Estimates, from a fitted model

Columns: ML-estimated coefficient of thermal conductivity [W/(cm K)]; ML-estimated atomic volume [Å³]
Y2SnSe: 0.169 26.6
GaI: 0.0113 32.8
Ba3Ru2O7: 0.0232 14.72
CsCl0.8F0.2 (Pm-3m): 0.0062 34.9
Cs3Bi2H6Cl3: 0.0082 25.7
CrPbTe3: 0.0084 28.6
Ba0.3Hf0.7CoSb (F-43m): 0.0444 20.2
MnGeSe3: 0.0278 23.6
CsYO2 (R-3c): 0.0234 18.40
CuCo1.3Sn0.7S4: 0.0229 17.37
Y0.98Sc0.02VO4: 0.092 13.26
AlAg3MoP4: 0.0337 17.83
Ge0.75W0.25S2: 0.0397 24.1
Cu1.8432Ag0.0768O0.9N0.18: 0.0189 13.10
HfMgMo2F18: 0.0130 14.38
CsLaP2O7: 0.0151 16.48
SrCu2SnSe4 (I222): 0.0086 25.1
HgGd2S4: 0.0147 24.7
S6Ta2Zn: 0.0350 20.6
CuS0.05Te0.95: 0.120 22.1
SrAg2SnSe4 (I222): 0.0051 26.6
BaCsF3 (Pm-3m): 0.0155 23.4
CaMg2P2 (P-3m1): 0.066 21.7
CsAgHg2I6: 0.00219 41.4
MnSbS: 0.0273 20.7
Li0.69InAg0.31Se2: 0.0151 25.8
Na2Mn6O7: 0.0459 11.44
SmCo2.25Gd6.75Si4 (I4/mcm): 0.0186 22.9
Sr3Pt2O7: 0.0305 13.53
KLu(CrO4)2: 0.0310 15.03
Be3Co3N4 (I-43d): 0.193 8.15
CaH4SeO6: 0.0137 10.94